Approximate values from a learned model for possibly hypothetical materials (not calculations).

Ti2SbN [P4/mmm], (113) surface
functional: ML-r²SCAN
work function: 3.93 eV

Mg6GeSb [P4/nmm, no. 129], (001) surface plane
functional: ML-r²SCAN
work function: 3.64 eV

RhTi5C3 [P63/mcm, no. 193], (0001) surface plane
functional: ML-r²SCAN
work function: 4.04 eV

Sb4V3Pb [I4/mmm], (001) surface
functional: ML-r²SCAN
work function: 4.08 eV

Zn4Ag8Ba [I4/mmm, no. 139], (103) surface plane
functional: ML-r²SCAN
work function: 3.55 eV

Mn3Pt [P-4m2], (111) surface
functional: ML-r²SCAN
work function: 4.40 eV

In5Ge2Sb5 [C2/m, no. 12], (11-2) surface plane
functional: ML-r2SCAN+rVV10
work function: 4.35 eV

SnSc6S3 [P21/m, no. 11], (015) surface plane
functional: ML-r2SCAN+rVV10
work function: 3.45 eV